Surrogate-model predictions

We ran estimated r2SCAN+rVV10 on Fm3̄m Rh (111) deposited on C2/m TaTe₂ (201̄) and found that its work per unit area to separate the interface into two free surfaces is 1.8 J m-2. When Pm-3m ZrRu(110) on Fm-3m Ir2P(100) is calculated with estimated r2SCAN+rVV10, the work per unit area to separate the interface into two free surfaces is 5.17 J m-2. When I4/mmm Na₂HgO₂ (001) deposited on R3̄m KBiS₂ (112̄0) is calculated with estimated r2SCAN+rVV10, the work per unit area to separate the interface into two free surfaces is 0.33 J m-2. We ran estimated r2SCAN+rVV10 on Im-3m W(110) on F-43m Li2AgSb(100) (remark: this method failed a lab check: work of separation) and found that its work per unit area to separate the interface into two free surfaces is 2.31 J m-2.